1. amorphous Sb80P20 oxide: ML-r2SCAN+rVV10 (remark: a learned potential made the glass) energy of formation -1.57 eV/atom
2. Gd3YbSb8I4O16 (space group No. 2): ML-r²SCAN (remark: without LO-TO splitting) highest phonon wavenumber at q = 0 (without LO–TO splitting) 723 cm-1
3. Cu3Au(111) bonded to MoB(110): ML-r2SCAN+rVV10 (remark: this method failed a lab check) work of interfacial separation per unit area 3.10 J/m²
4. junction between KNbxSb1−xO3 (x = 0.75) and CaSnO3, coherently strained to (001)-oriented SrTiO3: an ML model of a dielectric-dependent hybrid+SOC (remark: this method failed a lab check) valence band step from CaSnO3 to KNb0.75Sb0.25O3 0.45 eV
5. IrNiCu2O6 (space group No. 1): ML-r2SCAN+U formation energy from the elements -0.86 eV/atom
6. TiAl(001) [P4/mmm] on an AgTcO4(001) [I41/a] substrate: ML-r2SCAN+rVV10 with HSE06 band edges (remark: this method failed a lab check) electron Schottky barrier 0.08 eV
7. Sn2Cs4S3O3 (space group No. 63): ML-r²SCAN hole effective mass mh* 5.3 m_0
8. AgZn3Ga4 (space group C2/m): ML-r²SCAN plasma frequency ωp 8.13 eV
9. Ni13Co6Ga12K3 (space group No. 51): ML-r2SCAN+rVV10, from the Fermi surface average unscreened plasma frequency 2.63 eV
10. Ga5Ag5Se4S6 (space group P1), (11-2) surface, from the bulk band edges: ML-HSE ionization potential 6.30 eV
11. Fe2Gd (space group No. 227): ML-GGA-PBEsol electron-phonon resistivity at 300 K 30.9 μΩ cm
12. largely disordered PbTi electrode on a-ZrO2: ML-r²SCAN (remark: a learned potential made the glass; this method failed a lab check) effective work function 3.74 eV